Surrogate-model predictions

surrogate r²SCAN+rVV10 gives BaBr2(100) covered by LiCoO2(0001) a W_sep of 0.4 J/m2.

surrogate r²SCAN+rVV10 gives Fm-3m Al(100) on Pnma MgB4(100) (remark: this method failed a lab check: work of separation) a W_sep of 1.31 J/m2.

surrogate r²SCAN+rVV10 predicts that MgPd(111) covered by body-centered cubic W(100) has a W_sep of 4.04 J/m2.

surrogate r²SCAN+rVV10 gives SrMg2Sb2(0001) covered by ThOTe(001) a W_sep of 0.43 J/m2.

surrogate r²SCAN+rVV10 predicts that the rock salt-structured LiCl(001)/Ti(0001) interface (remark: this method failed a lab check: a work of adhesion's change between two substrates) has a W_sep of 0.57 J/m2.

surrogate r²SCAN+rVV10 predicts that NbB(010) covered by Co2MnSi(111) has a W_sep of 5.17 J/m2.

surrogate r²SCAN+rVV10 predicts that Co2MnSi(211) covered by PdHg(101) has a W_sep of 2.75 J/m2.

surrogate r²SCAN+rVV10 predicts that Sb(0001) covered by Ir3Si(001) has a W_sep of 2.09 J/m2.

surrogate r²SCAN+rVV10 predicts that Fm-3m Ag(110) on Fm-3m Fe3Al(100) has a W_sep of 2.65 J/m2.

surrogate r²SCAN+rVV10 predicts that KHgF3(110) covered by FeSi(100) has a W_sep of 2.17 J/m2.

surrogate r²SCAN+rVV10 gives Pd2B(010) covered by Cs(110) a W_sep of 1.21 J/m2.

surrogate r²SCAN+rVV10 predicts that TaMoN(001) covered by Zr3O(11-23) has a W_sep of 3.17 J/m2.

surrogate r²SCAN+rVV10 gives Pb(001) on SrHfO3(001) (orthorhombic perovskite structure) (remark: this method failed a lab check: a work of adhesion's change between two substrates) a W_sep of 0.55 J/m2.

surrogate r²SCAN+rVV10 predicts that Fd-3m NdMg2(111) on I-42d CuAlTe2(103) (remark: this method failed a lab check: work of separation) has a W_sep of 1.76 J/m2.

surrogate r²SCAN+rVV10 gives Hf2Si(001) covered by HoTe(100) a W_sep of 2.13 J/m2.

surrogate r²SCAN+rVV10 gives rock-salt NbN(100) covered by Nb3Sn(111) a W_sep of 2.73 J/m2.

surrogate r²SCAN+rVV10 gives BaSiO3(001) covered by NbTe2(20-1) (remark: this method failed a lab check: work of separation) a W_sep of 0.31 J/m2.

surrogate r²SCAN+rVV10 gives Pnma ZrPtGe(100) on P-4m2 Ga2AsP(100) [zincblende (110)] (remark: this method failed a lab check: work of separation) a W_sep of 2.61 J/m2.

surrogate r²SCAN+rVV10 gives Ni3S2(21-31) covered by In(101) a W_sep of 1.04 J/m2.

surrogate r²SCAN+rVV10 predicts that the anti-rutile-structured Ti2N(101)/Ca(001) interface (remark: this method has passed no lab check, and failed one on pairs that react) has a W_sep of 1.8 J/m2.

surrogate r²SCAN+rVV10 gives Cmcm ScGe(111) on I-42d CaGeN2(110) (remark: this method failed a lab check: work of separation) a W_sep of 1.49 J/m2.

surrogate r²SCAN+rVV10 predicts that Sr2Nb2O7(010) covered by PtGeSe(010) has a W_sep of 0.31 J/m2.

surrogate r²SCAN+rVV10 gives Pt2Ge3(100) covered by Ta2AlC(0001) a W_sep of 4.08 J/m2.

surrogate r²SCAN+rVV10 predicts that Fm-3m Cu(111) on Fd-3m Pd13Te3(111) has a W_sep of 2.91 J/m2.

surrogate r²SCAN+rVV10 gives Au(111) covered by YGa2(0001) a W_sep of 2.9 J/m2.

surrogate r²SCAN+rVV10 gives B6O(01-12) covered by GdNbO4(010) a W_sep of 2.73 J/m2.

surrogate r²SCAN+rVV10 gives the Ga2O3(0001) (corundum type)/Fe(110) interface (remark: this method failed a lab check: a work of adhesion's change between two substrates) a W_sep of 1.88 J/m2.

surrogate r²SCAN+rVV10 gives Bi4Ge3O12(100) covered by HfMo2(100) (remark: this method failed a lab check: work of separation) a W_sep of 3.53 J/m2.

surrogate r²SCAN+rVV10 predicts that InN(11-20) covered by ZnAl2Te4(100) has a W_sep of 0.53 J/m2.

surrogate r²SCAN+rVV10 gives SrPd5(11-21) covered by Ta2N(0001) a W_sep of 4.53 J/m2.

surrogate r²SCAN+rVV10 predicts that C2/c BiVO4(010) on Pnma Cs2S(100) has a W_sep of 0.54 J/m2.

surrogate r²SCAN+rVV10 gives Cu2CdGeTe4(001) covered by Ir3Ge7(100) (remark: this method failed a lab check: work of separation) a W_sep of 1.16 J/m2.